At the ML-r2SCAN level, La2Co3CuAs4 [P-421m] shows a formation energy of -0.76 eV per atom.

At the ML-HSE06 + spin-orbit coupling level, In0.9375Al0.0625As/InAs0.5625P0.1875Sb0.25 on InAs0.25P0.75(110) (remark: this method failed a lab check) shows an electron barrier from the first layer into the second of 0.08 eV.